Surrogate-model predictions

At the ML-estimated HSE06 level, a complex of In on the Hf site and a Co interstitial in monoclinic HfO2 (space group P21/c) (remark: shallow levels aren't counted) shows a (+2/+1) level measured from the valence band maximum of 1.62 eV.